Surrogate-model predictions

Task: estimate the estimated HSE06 result for Cl on the N site paired with a H_i interstitial in wurtzite GaN.
Answer: binding energy (positive if they attract) (Cl_N(+2) + H_i(+1) → Cl_N–H_i(+3)) -0.79 eV

Q: What does surrogate r2SCAN give for Br migration by the interstitial mechanism in CaF2 in Fm-3m (fluorite-type, charge +1)?
A: The kinetic barrier to long-range diffusion is 1.19 eV.

Q: What does ML-estimated HSE06 give for an extra, interstitial Cu atom next to an extra, interstitial H atom in bulk 2H-MoS2 (remark: shallow levels aren't counted)?
A: The ε(+2/0) measured down from the conduction band edge is 1.12 eV.

Task: estimate the ML-estimated HSE06 result for a nearest-neighbor pair of a Cr_i interstitial and a Co atom at an interstitial site in m-HfO2.
Answer: energy gain upon Co_i(+3) + Cr_i(+3) → Co_i–Cr_i(+6) -1.51 eV

Q: What does ML-estimated HSE06 give for a Ge_Si substitution next to an O_Si substitution in diamond cubic Si (remark: shallow levels aren't counted)?
A: The ε(+2/+1) above the valence band maximum is 0.15 eV.

Task: estimate the estimated HSE06 result for interstitial Be directly beside the Mg_Zr substitutional defect in HfZrO4 in Pc (an ordered alloy).
Answer: binding energy with the Fermi level at mid-gap 1.48 eV

Q: What does ML-estimated r2SCAN give for interstitial W [+4] in GaAs (zinc-blende)?
A: The migration enthalpy is 1.81 eV.

Q: What does ML-r2SCAN give for tantalum migration by the interstitial mechanism in TiO2 in I41/amd (anatase, charge +3)?
A: The migration barrier is 1.71 eV.

Task: estimate the estimated r2SCAN result for mobile interstitial Pd in the +2 charge state in C in Fd-3m (diamond-cubic).
Answer: diffusion barrier 3.3 eV

Task: estimate the ML-HSE06 result for Mg at a site normally held by In next to Ta occupying one In site in bixbyite In2O3 (remark: shallow levels aren't counted).
Answer: location of ε(+2/+1) above the valence band edge 0.15 eV

Task: estimate the ML-predicted HSE06 result for Li in place of one Al atom next to Se in place of one N atom in wurtzite AlN.
Answer: binding energy (positive if they attract) (between neutral defects) 5.91 eV

Task: estimate the ML-predicted HSE06 result for the Co_i-F_i complex in alpha-Al2O3 in R-3c.
Answer: defect-pair binding energy for Co_i(-1) + F_i(-1) → Co_i–F_i(-2) 0.15 eV

Task: estimate the ML-HSE06 result for Sn substituting for Zn and the B-on-Zn substitution side by side in zincite (ZnO) (remark: shallow levels aren't counted).
Answer: thermodynamic +3/+1 level above the valence band 1.9 eV

Task: estimate the ML-estimated HSE06 result for a nearest-neighbor pair of Te in place of one Ge atom and K on the Ge site in germanium (remark: shallow levels aren't counted).
Answer: 0/-1 ionization level above the VBM 0.38 eV

Q: What does estimated HSE06 give for the nearest-neighbour pair of one N atom in place of a host O atom and Na at an interstitial site in orthorhombic Si2N2O?
A: The E_B (neutral) is 4.88 eV.

Task: estimate the surrogate HSE06 result for a nearest-neighbor pair of a Li_i interstitial and an extra, interstitial Cl atom in 2H-WS2 in P63/mmc.
Answer: binding energy (Fermi level at the conduction band's bottom) 0.78 eV

Task: estimate the ML-estimated HSE06 result for the 1NN complex of Ti occupying one C site with N at a site normally held by C in 4H-SiC (remark: shallow levels aren't counted).
Answer: ε(+3/+2) − E_V 0.06 eV

Q: What does estimated HSE06 give for a complex of a vacancy on the Ga site and a Li interstitial in monoclinic Ga2O3 (remark: shallow levels aren't counted)?
A: The transition level above valence band (0/-1) is 1.33 eV.

Q: What does ML-predicted HSE06 give for the nearest-neighbour pair of Cl substituting for O and one Na atom in an interstitial position in monoclinic ZrO2 (remark: shallow levels aren't counted)?
A: The (+1/0) level measured from the valence band maximum is 4.74 eV.

Task: estimate the ML-predicted HSE06 result for Te migration by the vacancy mechanism in ZnSe in F-43m (zinc-blende, on Se's site, paired with a vacancy of Se, charge 0).
Answer: migration barrier 2.47 eV

Q: What does ML-HSE06 give for I on the O site paired with a O vacancy in the +1 charge state in Y3Al5O12 (garnet)?
A: The long-range migration barrier is 3.76 eV.

Task: estimate the estimated HSE06 result for the Hf_Si-La_Zr pair in ZrSiO4 in I41/amd (remark: shallow levels aren't counted).
Answer: thermodynamic +1/0 level above the valence band 0.2 eV

Q: What does ML-HSE06 give for N on interstitial sites carrying total charge +1 in BeO (wurtzite)?
A: The migration enthalpy is 2.31 eV.

Task: estimate the ML-predicted HSE06 result for the As_O–V_O complex, q = +1 in La2O3 (hexagonal).
Answer: kinetic barrier to long-range diffusion 1.93 eV